At the ML-r²SCAN level, MgLuB4 (Immm) shows an E_form of -0.5 eV per atom. According to ML-r2SCAN with HSE06's shift, amorphous 62TeO2·34HfO2·4GeO2 (remark: a learned potential made the glass; this method failed a lab check) has an estimated optical gap E_opt from Tauc extrapolation of 3.8 eV. According to ML-r²SCAN, Sr3Ca3AgNi2 (Pnma) has a shear modulus G of 13 GPa. According to ML-HSE06+SOC, the ZnCdSe (Zn fraction 0.5)/ZnSTe (Te fraction 0.75) heterojunction, (001) orientation, at the in-plane lattice constant of In0.4375Ga0.5625As (remark: this method failed a lab check) has a VBM of Zn0.5Cd0.5Se relative to ZnS0.25Te0.75 of -0.8 eV.